ML-r2SCAN predicts that the (100) facet of orthorhombic LiV3O8 (Immm) has an E_vac − E_VBM of 8.01 eV.

ML-r2SCAN gives the (11-20) facet of rhombohedral SrY2FeIrH12 (R3m) an E_vac − E_VBM of 3.52 eV.

ML-r2SCAN gives the (11-2) facet of monoclinic ThNbO4 (C2/m) an E_vac − E_VBM of 3.44 eV.

ML-r2SCAN+rVV10 predicts that the (10-11) facet of rhombohedral ordered BaTe0.5S0.5 (R-3m) has an E_vac − E_VBM of 4.59 eV.

ML-r2SCAN+rVV10 gives the (001) facet of monoclinic Cs2BaScS5 (P2_1) an E_vac − E_VBM of 2.99 eV.

ML-r2SCAN+rVV10 gives the (110) surface of TlGeSe3 (P-1) an E_vac − E_VBM of 5.41 eV.

ML-r2SCAN predicts that the (11-1) facet of monoclinic NdSbO4 (C2/c) (remark: 4f levels left out) has an E_vac − E_VBM of 6.07 eV.

ML-r2SCAN+D4 gives the (110) facet of orthorhombic ordered HfCl0.5I1.5 (Pbcn) an E_vac − E_VBM of 3.97 eV.

ML-r2SCAN gives the (100) surface of MgTeO3 (C2/c) an E_vac − E_VBM of 5.80 eV.

ML-r2SCAN gives the (110) facet of orthorhombic CoSiO3 (Pbcn) an E_vac − E_VBM of 5.86 eV.

ML-r2SCAN predicts that the (210) facet of cubic BaCaYSbO6 (F-43m) has an E_vac − E_VBM of 4.63 eV.

ML-r2SCAN+rVV10 predicts that the (100) facet of monoclinic BaGeSe3 (P2_1/c) has an E_vac − E_VBM of 5.31 eV.

ML-r2SCAN+rVV10 gives the (10-1) surface of In3IrS6 (P21/m) an E_vac − E_VBM of 5.52 eV.

ML-r2SCAN gives the (11-1) facet of monoclinic Tl3AlO3 (C2/m) an E_vac − E_VBM of 4.67 eV.

ML-r2SCAN predicts that the (112) facet of tetragonal Hf3O4S2 (I4/mmm) has an E_vac − E_VBM of 5.71 eV.

ML-r2SCAN+rVV10 predicts that the (01-15) facet of rhombohedral Rb2Ba5F12 (R-3m) has an E_vac − E_VBM of 6.61 eV.

ML-r2SCAN predicts that the (100) facet of cubic Ba21Bi8Br18 (Fm-3m) has an E_vac − E_VBM of 3.48 eV.

ML-r2SCAN+rVV10 gives the (010) facet of orthorhombic Nb6Cl13F (Aea2) an E_vac − E_VBM of 5.34 eV.

ML-r2SCAN predicts that the (10-2) facet of monoclinic InNb3O9 (P2_1/m) has an E_vac − E_VBM of 7.47 eV.

ML-r2SCAN gives the (011) surface of AgC3ON3 (Pbca) an E_vac − E_VBM of 6.47 eV.

ML-r2SCAN+rVV10 gives the (010) facet of monoclinic GeB2Se4 (Cm) an E_vac − E_VBM of 5.38 eV.

ML-r2SCAN+U gives the (011) facet of orthorhombic Al2FeBO6 (P2_12_12_1) an E_vac − E_VBM of 6.89 eV.

ML-r2SCAN+U predicts that the (111) facet of orthorhombic Co3MnO6 (Ibca) has an E_vac − E_VBM of 5.74 eV.

ML-r2SCAN+rVV10 gives the (001) facet of monoclinic Li3YN2 (P2_1/c) an E_vac − E_VBM of 2.73 eV.